Surrogate-model predictions for real and hypothetical materials.

Calculations on In3YSi4O14 in P-1 (temperature: 300) with ML-r2SCAN yield an isotope-pure κ_ph at T = 300 K, averaged over directions (BTE, r2SCAN) of 4.0 W/m-K. With ML-r2SCAN with hybrid band edges, we obtain for the single-layer WSe2–a-Sn0.8Al0.2O1.9 interface (remark: a learned potential made the glass; this method failed a lab check) a CBO (barrier for electrons) of -1.73 eV. Calculations on the SiSn (Sn fraction 0.03125)–AlGaAs (Al fraction 0.875) heterointerface, strained to In0.3125Ga0.6875P (001) with ML-HSE06 with spin–orbit coupling (remark: this method failed a lab check) yield a conduction-band edge of Al0.875Ga0.125As above that of Si0.96875Sn0.03125 of 0.48 eV. With ML-r2SCAN, we obtain for hexagonal Ga2Ba2Ge2As in P63/mmc an E_f of -0.67 eV atom⁻¹. Calculations on Fd-3m Si (111) covered by R-3c Al2O3 (0001) with ML-r2SCAN+rVV10 (remark: this method failed a lab check) yield a separation work of 1.28 J m⁻². Calculations on monoclinic AlGeTe3 in P21/c with ML-G0W0 with spin-orbit coupling yield an estimated E_g of 1.81 eV. With ML-r2SCAN, we obtain for Sb5Pb3 in P4/mmm an estimated E_g of 0.00 eV. With an ML model of a dielectric-dependent hybrid with spin–orbit coupling, we obtain for the Sr0.5Pb0.5Ti0.75Ge0.25O3–PbSnO3 heterointerface, strained to LaAl0.75Ga0.25O3 (001) (remark: this method failed a lab check) a conduction-band edge of PbSnO3 above that of Sr0.5Pb0.5Ti0.75Ge0.25O3 of 0.15 eV. Calculations on the NaSbO3–NaTa0.75Nb0.25O3 heterointerface, strained to BaZr0.25Ge0.75O3 (001) with an ML model of a dielectric-dependent hybrid with spin–orbit coupling (remark: this method failed a lab check) yield a conduction-band edge of NaTa0.75Nb0.25O3 above that of NaSbO3 of 1.31 eV. With an ML model of a dielectric-dependent hybrid with spin–orbit coupling, we obtain for the La0.5Y0.5InO3–SrSnO3 heterointerface, strained to PbHf0.75Ti0.25O3 (001) (remark: this method failed a lab check) a valence-band edge of La0.5Y0.5InO3 above that of SrSnO3 of 0.79 eV. With ML-r2SCAN, we obtain for orthorhombic Hf2Sc2MnSi2Bi in Amm2 an estimated E_g of 0.00 eV. With ML-r2SCAN+rVV10, we obtain for amorphous magnesium-antimony-selenium-sulfur (21 at.% Mg, 23 at.% Sb, 21 at.% Se and 35 at.% S) (remark: a learned potential made the glass) a density of 4.09 g/cc. With ML-r2SCAN, we obtain for LiTaTi2ON4 in P-6c2 a shear modulus μ of 87 GPa. With ML-r2SCAN with HSE06 band edges, we obtain for N vacancy in InN2 in P3 (in the growth that favours it most) (remark: further charges may be stable) a formation energy with the Fermi level at midgap of 0.74 eV. Calculations on orthorhombic Cu5N8Sn in Pccn with ML-r2SCAN yield an E_f of 0.26 eV atom⁻¹. With ML-r2SCAN, we obtain for Zn3ScN3 in Pnma a shear modulus μ of 73 GPa. With ML-r2SCAN, we obtain for Cr3Hf on amorphous SiO2 (remark: a learned potential made the glass) a work per unit area to separate the interface without relaxation of 2.38 J m⁻². Calculations on LaGe3 in R-3m with ML-PBEsol with spin–orbit coupling yield a bulk resistivity at room temperature of 54 μΩ-cm. With ML-HSE06, we obtain for Hf2SbTe2 in P21/m an estimated E_g of 0.00 eV. With ML-r2SCAN, we obtain for a triclinic C4H6ON2S2(1-10) slab in P-1 a VBM depth below vacuum of 5.64 eV. Calculations on monoclinic Rb2MoO7S in Cc with ML-r2SCAN yield an estimated E_g of 3.85 eV. With ML-r2SCAN, we obtain for triclinic In3Sc3MgBa6Se16 in P-1 an electronic dielectric permittivity ε_el (r2SCAN meta-GGA) of 6.51. Calculations on amorphous Si23.7Al11.1Sc3.4O46.9N14.8 with ML-r2SCAN (remark: a learned potential made the glass) yield a formation energy of -2.52 eV atom⁻¹. With ML-r2SCAN with HSE06 band edges, we obtain for PdGa5/AlGaN2 (10-10) (remark: this method failed a lab check) a φ_Bn of 1.89 eV.